Estimates, from a fitted model

compound | ML-estimated highest Raman-active frequency [cm-1]
BaLiCO3F, 1498
CsCoH3C3O6, 2867
Tl2O2 (Immm, No. 71), 445
Na0.02CoAg0.98O2.06, 658
Mg2V0.91P1.09S7, 629
SiSe, 485
Sr3N2, 426
Mg2CsBCl2O3, 1293